* CaPt4Sb12 (P4/mmm): ML-r²SCAN+rVV10 elastic anisotropy index Aᵁ 1.37
* Fe10LuSi2 (P1, No. 1): ML-DFT-r2SCAN real relative permittivity (n² − k²) at 633 nm -2.9
* Al4CoSr3 (Pmmn, No. 59): ML-DFT-r2SCAN v_l 4.30 km s⁻¹
* CaBPO5 (P3_121, No. 152): ML-r²SCAN shifted to the HSE06 gap refractive index at a wavelength of 589 nm 1.65
* Au4Ge2Se5 (R-3m, No. 166): ML-r²SCAN+rVV10 ρ_0λ product 35.4 ×10⁻¹⁶ Ω m²
* Sn18YLa2 (P4/mmm, No. 123): ML-DFT-r2SCAN real relative permittivity (n² − k²) at 633 nm -24.0
* Zn2Nb6MnTiTa2 (Immm, No. 71): ML-DFT-r2SCAN lightness in the CIE L*a*b* color space 81.5
* Sn3Ga3Ba2 (Pmmm, No. 47): ML-DFT-r2SCAN real relative permittivity (n² − k²) at 633 nm -17.3
* Pt6WV (P-6m2, No. 187): ML-DFT-r2SCAN absorption cross section per unit volume of a small sphere in water from 700 to 1350 nm 3.01 μm²/μm³
* ZrNF (P2_1/c, No. 14): ML-DFT-HSE06 birefringence 0.530
* MgCa7RaBa7Sb8O4 (I4/mmm, No. 139): ML-DFT-HSE06 bandgap calculated with spin–orbit coupling (SOC) 0.62 eV
* Ni2TiH (I4/mmm, No. 139): ML-DFT-r2SCAN net magnetic moment μ 0.000 μ_B/atom
* Ga2Cr3Y3 (R32, No. 155): ML-DFT-r2SCAN average volume per atom 21.2 Å³/atom
* Ir35Tc5Cu8In16 (R3m, No. 160): ML-DFT-r2SCAN ε_2 at 3 eV excluding the intraband (Drude) term 16.6
* CoFe2Nb2Ge (P-43m, No. 215): ML-DFT-r2SCAN ε_2 at 2 eV excluding the intraband (Drude) term 28.1
* ScLaF6 (Fm-3m, No. 225): ML-DFT-r2SCAN energy spacing of the two uppermost valence bands 0.001 eV
* AlxGa1−xSb (x = 0.4375)/AlAs1−xSbx (x = 0.75) heterostructure, pseudomorphic on GaSb(110): ML-HSE06 + spin-orbit coupling estimated band gap E_g of AlAs0.25Sb0.75 1.48 eV
* Zn2Mg5La (Immm, No. 71): ML-DFT-r2SCAN ρ_0λ along the best axis 12.5 ×10⁻¹⁶ Ω m²
* hexagonal cadmium selenide (11-20)/Ca2CdN2 (001) (I4/mmm) heterojunction: ML-r²SCAN+rVV10 with HSE06 band edges CBO (CdSe relative to Ca2CdN2) -0.81 eV
* Ni3AsTe2 (P6_3/mmc, No. 194): ML-r²SCAN+rVV10 ħω_p,min 2.35 eV
* Fm-3m TiN(100) on P212121 As2O5(100): ML-r²SCAN+rVV10 with HSE06 band edges (remark: this method failed a lab check) E_F − E_v at the interface 3.66 eV
* La6Cr2Te9Pd3 (P3m1, No. 156): ML-r²SCAN+rVV10 transport spin polarisation 36 %
* Zn3Sn4P6O24 (P-1, No. 2), (-1 1 2) face: ML-r²SCAN+U estimated E_g,surf 2.67 eV
* AgVTeS6 (P-31c): ML-DFT-r2SCAN electron DOS effective mass 2.7 m0